These notes report only estimates from a machine-learned model of what the named methods would give, not calculations or measurements. Some random noise has been added.

The separation energy per unit area (after relaxation, impurity kept on the side that minimizes the energy) that ML-estimated r2SCAN+rVV10 assigns to the TiN(001)/Ta3N5(110) (pseudobrookite structure) boundary decorated with C at 0.15 monolayer coverage (remark: this method failed its lab check) is 1.3 J/m².
Using ML-estimated r2SCAN, we find that the work of separation (relaxed separated slabs minus the joined interface, per unit area, with the impurity on its preferred side) for the interface between Au(001) and SiO2(110) (rutile structure) containing S at a coverage of 0.42 ML (remark: not checked against measurements) is 0.1 J/m2.
Note on F occupying one Te site in the first coordination shell of Ga substituting for Cd in CdTe: neutral-pair binding energy (positive when the pair is more stable than its separate neutral parts) with ML-estimated HSE06 is 0.03 eV.
The ML-estimated HSE06 association energy (energy released on pairing, with all species neutral) for an interstitial Zr atom in the first coordination shell of the Pt_i defect in TiO2 (I41/amd) is 0.0 eV.
We report the ML-estimated r2SCAN best-site segregation energy (interface minus semiconductor interior) for the Ta_i defect at an interface site in the ScSb/Si(001) stack (remark: an idealized interface) as -1.9 eV.
For the bulk-to-interface segregation energy of an extra Fe atom between lattice sites at the junction of PdGa5 and Si(001) (remark: an idealized interface), ML-estimated r2SCAN yields about -2.38 eV.
The ML-estimated r2SCAN functional places the dopant segregation energy (positive if the dopant prefers the semiconductor interior to every interface site) for substitutional Sb where TiIr3 meets Si(001) (remark: an idealized interface) at -0.43 eV.
